Estimates from a network trained on simulations for known or invented materials.

* Be2Si5N8 (space group P-42m): ML-r2SCAN meta-GGA heat of formation -1.3 eV per atom
* GaInS2 (space group P2/m): ML-r2SCAN+rVV10 heat of formation -0.7 eV per atom